Machine-learning estimates, not calculations

1. Si (silicon), Ta_Si-Mnᵢ pair: ML-HSE06 (remark: shallow levels aren't counted) transition level above valence band (+1/0) 0.78 eV
2. monoclinic gallium(III) oxide, Cl_O-Crᵢ pair: ML-HSE06 (remark: shallow levels aren't counted) transition level above valence band (+2/+1) 3.28 eV
3. sapphire (aluminum oxide), Ti_Al-Crᵢ pair: ML-estimated HSE06 (remark: shallow levels aren't counted) transition level above valence band (0/-1) 6.25 eV
4. AlN (aluminum nitride), Sn_Al-v_N pair: ML-predicted HSE06 (remark: shallow levels aren't counted) transition level above valence band (+1/0) 3.33 eV
5. 4H-silicon carbide, Cl_C-Ti_Si pair: estimated HSE06 (remark: shallow levels aren't counted) transition level above valence band (+3/+2) 1.33 eV
6. monoclinic zirconium dioxide, Ga_Zr-Beᵢ pair: ML-predicted HSE06 (remark: shallow levels aren't counted) transition level above valence band (-1/-2) 5.18 eV
7. beta-silicon nitride, I_N-Y_Si pair: ML-predicted HSE06 (remark: shallow levels aren't counted) transition level above valence band (+2/+1) 0.24 eV
8. GaN (gallium nitride), Hf_Ga-v_N pair: ML-estimated HSE06 (remark: shallow levels aren't counted) transition level above valence band (+1/0) 2.41 eV
9. rhombohedral perovskite LAO, B_La-Si_Al pair: ML-HSE06 (remark: shallow levels aren't counted) transition level above valence band (+4/+3) 0.01 eV
10. bixbyite indium(III) oxide (Ia3̄, cubic), S_O-Y_In pair: estimated HSE06 (remark: shallow levels aren't counted) transition level above valence band (+6/+4) 0.67 eV
11. 2H-WS2 (P63/mmc), La on W's site next to interstitial F: ML-estimated HSE06 (remark: shallow levels aren't counted) transition level above valence band (-1/-2) 0.81 eV
12. alpha-quartz silica, v_Si-Kᵢ pair: ML-predicted HSE06 (remark: shallow levels aren't counted) transition level above valence band (+1/0) 2.05 eV
13. AlAs (aluminum arsenide), F_As-S_As pair: ML-predicted HSE06 (remark: shallow levels aren't counted) transition level above valence band (+1/-1) 1.56 eV
14. cubic diamond (carbon), Sc_C-Zn_C pair: ML-predicted HSE06 (remark: shallow levels aren't counted) transition level above valence band (+2/+1) 0.37 eV
15. monoclinic hafnia (P2₁/c, monoclinic), Coᵢ-Niᵢ pair: ML-predicted HSE06 (remark: shallow levels aren't counted) transition level above valence band (+3/+2) 2.52 eV
16. Si2N2O (Cmc21), As on Si's site next to Sr on Si's site: estimated HSE06 (remark: shallow levels aren't counted) transition level above valence band (0/-1) 1.94 eV